Machine-learning estimates, not calculations

C-type Y2O3, iron–fluorine defect pair (Fe_Y–F_O); surrogate HSE06; complex binding energy for F_O (q = -1) + Fe_Y (q = -1) → (F_O–Fe_Y) (q = -2) (> 0 is attractive): 0.52 eV
α-quartz SiO2 (space group P3_221), vacancy–magnesium defect pair (V_Si–Mg_Si); estimated HSE06; complex binding energy for Mg_Si (q = 0) + V_Si (q = 0) → (Mg_Si–V_Si) (q = 0) (> 0 is attractive): 3.58 eV
4H-SiC (space group P6_3mc), silicon-vacancy-assisted migration of silicon-site niobium, neutral charge state; surrogate HSE06; migration barrier: 5.29 eV
InGaZnO4 (space group P2/m), hafnium–gallium defect pair (Hf_Ga–Ga_Zn), ordered alloy; ML-predicted HSE06; complex binding energy for Ga_Zn (q = +1) + Hf_Ga (q = +1) → (Ga_Zn–Hf_Ga) (q = +2) (> 0 is attractive): -0.28 eV
2H-WSe2, manganese–niobium defect pair (Mn_i–Nb_W); ML-HSE06; complex binding energy for Nb_W (q = -1) + Mn_i (q = +2) → (Nb_W–Mn_i) (q = +1) (> 0 is attractive): 0.96 eV
zinc-blende GaAs (space group F-43m), tin–indium defect pair (Sn_Ga–In_Ga); ML-estimated HSE06; complex binding energy for In_Ga (q = 0) + Sn_Ga (q = +1) → (In_Ga–Sn_Ga) (q = +1) (> 0 is attractive): -0.02 eV
monoclinic Ga2O3, silicon–iodine defect pair (Si_O–I_O); surrogate HSE06; complex binding energy for Fermi energy at the conduction band edge (> 0 is attractive): 1.18 eV
hexagonal GeO2, chlorine–magnesium defect pair (Cl_i–Mg_Ge); estimated HSE06 (remark: shallow levels aren't counted); E(+/0) - E_VBM: 1.89 eV
rhombohedral LaAlO3 (space group R-3c), zirconium–cadmium defect pair (Zr_Al–Cd_Al); ML-HSE06; complex binding energy for neutral pair from neutral constituents (> 0 is attractive): 4.92 eV
beta-Si3N4 (space group P6_3/m), niobium–boron defect pair (Nb_Si–B_Si); ML-predicted HSE06 (remark: shallow levels aren't counted); E_CBM - E(-/2-): 1.05 eV
SiGe (space group F-43m), S migration by the interstitial mechanism, ordered zinc-blende, charge +1; estimated r2SCAN; migration barrier: 1.29 eV
rhombohedral YOF (space group R-3m), diffusion of interstitial rhenium, neutral charge state; surrogate r2SCAN; migration barrier: 1.97 eV
monoclinic HfO2 (space group P21/c), I on O's site next to interstitial N; surrogate HSE06; complex binding energy for I_O (q = +1) + N_i (q = -1) → (I_O–N_i) (q = 0) (> 0 is attractive): 0.65 eV
Si2N2O (space group Cmc21), Mn migration by the interstitial mechanism, orthorhombic, charge +3; ML-predicted HSE06; migration barrier: 0.6 eV
θ-Al2O3, lithium–carbon defect pair (Li_Al–C_O); ML-HSE06 (remark: shallow levels aren't counted); E(3+/2+) - E_VBM: 1.74 eV
zinc-blende AlAs (space group F-43m), nitrogen–arsenic defect pair (N_i–As_Al); estimated HSE06 (remark: shallow levels aren't counted); E_CBM - E(0/-): 0.61 eV